Estimates, from a fitted model

# ML-estimated elastic constant C12 [GPa]; ML-estimated point of fusion [K]
Ti$_{0.92}$V$_{0.08}$ | 80 1600
Sb6.5Te0.5Mo3 | 74 1474
HPd$_3$BrO$_9$ | 42 804
In$_{0.7}$Pb$_{0.3}$ | 36 401
Sr$_{0.5}$Cd$_{0.5}$O | 72 1936
rhombohedral CuIrO$_3$ (R$\bar{3}$c, #167) | 200 1383
LaSi$_3$Ge$_6$N$_{13}$ | 120 1833
cubic Cu$_3$Al$_2$Ge$_3$O$_{12}$ (Ia$\bar{3}$d, #230) | 110 1650
CeNi$_{0.1}$Si$_2$Co$_{1.9}$ | 67 1745
MgTa$_2$Pb$_3$O$_9$ | 80 1596
Nb$_{0.6}$Cr$_{2.4}$ | 170 2021
Fe$_{0.76}$Ni$_{0.24}$ | 120 1577
Ba$_{0.99}$Zn$_{0.01}$Se | 16 2047
LaCu$_4$Au$_3$ | 100 1355
Fe$_{1.3}$Al$_{0.5}$Ga$_{0.184}$Si$_{0.016}$ | 110 1427
ScNi$_2$Ga$_2$C | 110 1422